Approximate values from a learned model for known or invented materials:

an ML model of a dielectric-dependent hybrid+SOC run on NaₓAg₁₋ₓNbO₃ (x = 0.5)–NaTaₓSb₁₋ₓO₃ (x = 0.5) heterointerface, coherently strained to (001)-oriented SrTiO₃ (remark: this method failed a lab check) finished: VBM of Na₀.₅Ag₀.₅NbO₃ relative to NaTa₀.₅Sb₀.₅O₃ = 1.4 eV
an ML model of a dielectric-dependent hybrid+SOC run on PbHfO₃–SrSnO₃ heterointerface, coherently strained to (001)-oriented KTaO₃ (remark: this method failed a lab check) finished: VBM of PbHfO₃ relative to SrSnO₃ = 1.4 eV
an ML model of a dielectric-dependent hybrid+SOC run on BaTiO₃–BaₓCa₁₋ₓHfO₃ (x = 0.5) heterointerface, coherently strained to (001)-oriented BaTiO₃ (remark: this method failed a lab check) finished: VBM of BaTiO₃ relative to Ba₀.₅Ca₀.₅HfO₃ = 0.8 eV
an ML model of a dielectric-dependent hybrid+SOC run on K0.5Ag0.5Nb0.5Sb0.5O3/SrHf0.75Ti0.25O3 on LSAT(001) (remark: this method failed a lab check) finished: VBM of K₀.₅Ag₀.₅Nb₀.₅Sb₀.₅O₃ relative to SrHf₀.₇₅Ti₀.₂₅O₃ = 0.3 eV
an ML model of a dielectric-dependent hybrid+SOC run on β-AlₓIn₁₋ₓGaO₃ (x = 0.75)–β-Al₀.₅In₀.₂₅Ga₁.₂₅O₃ heterointerface, coherently strained to (001)-oriented β-Ga₂O₃ (remark: this method failed a lab check) finished: VBM of β-Al₀.₇₅In₀.₂₅GaO₃ relative to β-Al₀.₅In₀.₂₅Ga₁.₂₅O₃ = -0.1 eV
an ML model of a dielectric-dependent hybrid+SOC run on NaₓAg₁₋ₓTaO₃ (x = 0.5)–YInO₃ heterointerface, coherently strained to (001)-oriented KTaO₃ (remark: this method failed a lab check) finished: VBM of Na₀.₅Ag₀.₅TaO₃ relative to YInO₃ = 0.3 eV
an ML model of a dielectric-dependent hybrid+SOC run on AgTaO₃–PbSnO₃ heterointerface, coherently strained to (001)-oriented AgNbO₃ (remark: this method failed a lab check) finished: VBM of AgTaO₃ relative to PbSnO₃ = 0.1 eV
an ML model of a dielectric-dependent hybrid+SOC run on SrTiO3/SrZr0.25Ti0.75O3 on SrTiO3(001) (remark: this method failed a lab check) finished: VBM of SrTiO₃ relative to SrZr₀.₂₅Ti₀.₇₅O₃ = 0.3 eV